crystal; method; remark; effective metal work function [eV]
PdRu on amorphous Al2O3; ML-DFT (r2SCAN); "a learned potential made the glass; this method failed a lab check"; 4.7
largely disordered LuZr on amorphous HfSiO4 with 7 O/nm² between them; ML-DFT (r2SCAN); "a learned potential made the glass; this method failed a lab check"; 3.6
crystalline ReTaN₂ on an a-ZrO₂ substrate; ML-DFT (r2SCAN); "a learned potential made the glass; this method failed a lab check"; 4.3
crystalline Ir3Ni on amorphous Al2O3; ML-DFT (r2SCAN); "a learned potential made the glass; this method failed a lab check"; 5.2
crystalline HfWRu₂ on an a-HfO₂ substrate, with 4.5 O/nm² at the interface; ML-DFT (r2SCAN); "a learned potential made the glass; this method failed a lab check"; 4.3
AlZn on an a-ZrO₂ substrate, with 4.5 O/nm² at the interface; ML-DFT (r2SCAN); "a learned potential made the glass; this method failed a lab check"; 3.7
crystalline TaTiC₂ on an a-Al₂O₃ substrate, with 4.5 O/nm² at the interface; ML-DFT (r2SCAN); "a learned potential made the glass; this method failed a lab check"; 3.9
Mg₃Fe on an a-SiO₂ substrate; ML-DFT (r2SCAN); "a learned potential made the glass; this method failed a lab check"; 3.3